Estimated by a model fitted to DFT

At the ML-estimated r²SCAN+rVV10 level, the NbAs(001)/MgWO4(010) interface (remark: this method failed a lab check: work of separation) shows a work of separation W_sep of 2.38 J m⁻². According to ML-estimated r²SCAN+rVV10, the TaGe2(0001)/hexagonal CdSe(0001)A interface (remark: this method failed a lab check: work of separation) has a work of separation W_sep of 1.12 J m⁻².